Estimates for ideal, clean interfaces

According to estimated r2SCAN+rVV10, Cmcm TiSi₂ (010) deposited on Pnma IrGe (001) has a separation work of 3.06 J/m².

According to estimated r2SCAN+rVV10, Im-3m W(110) on F-43m BAs(111)B (remark: this method failed a lab check: work of separation) has a separation work of 3.16 J/m².

According to estimated r2SCAN+rVV10, Pm3̄m SrTl (110) deposited on Pm3̄m HfRu (110) has a separation work of 2.24 J/m².

According to estimated r2SCAN+rVV10, Pnma NdBO3(101) on I4/mmm Sr4As2O(001) has a separation work of 1.15 J/m².

At the estimated r2SCAN+rVV10 level, P3̄m1 SnS₂ (0001) deposited on P6₃/mmc LiO (101̄0) shows a separation work of 0.33 J/m².

At the estimated r2SCAN+rVV10 level, Cmcm ZrTe₅ (010) deposited on Fm3̄m Pt (110) shows a separation work of 1.82 J/m².

At the estimated r2SCAN+rVV10 level, Cmmm BiTi₈O₇ (010) deposited on Fm3̄m BaF₂ (111) (remark: this method failed a lab check: work of separation) shows a separation work of 0.87 J/m².

According to estimated r2SCAN+rVV10, Pm3̄n Nb₃Au (100) deposited on Pm3̄m ThTe (110) has a separation work of 2.51 J/m².

According to estimated r2SCAN+rVV10, P63/mmc Hf(10-11) on Cmcm ScGe2(021) has a separation work of 3.39 J/m².

At the estimated r2SCAN+rVV10 level, P6̄m2 MoP (0001) deposited on R3c BiFeO₃ (112̄0) (remark: this method failed a lab check: work of separation) shows a separation work of 3.44 J/m².

At the estimated r2SCAN+rVV10 level, P3̄m1 ZrTe₂ (0001) deposited on Pm3̄m YZn (100) shows a separation work of 1.85 J/m².

At the estimated r2SCAN+rVV10 level, R3̄c LaAlO₃ (011̄2) deposited on I4̄ ZnGa₂Se₄ (100) shows a separation work of 0.35 J/m².

According to estimated r2SCAN+rVV10, I-42m Cu2ZnGeS4(001) on F-43m AlSb(110) has a separation work of 0.45 J/m².

At the estimated r2SCAN+rVV10 level, P6₃/mmc Ru (101̄1) deposited on Fm3̄m Th (111) shows a separation work of 4.39 J/m².

According to estimated r2SCAN+rVV10, I4/mmm NbPd₃ (001) deposited on Fm3̄m VN (100) has a separation work of 2.84 J/m².

At the estimated r2SCAN+rVV10 level, Co (0001) on top of α-silicon nitride-structured Si₃N₄ (101̄0) (remark: this method failed its lab check) shows an ideal work of separation (W_sep) of 2.48 J/m².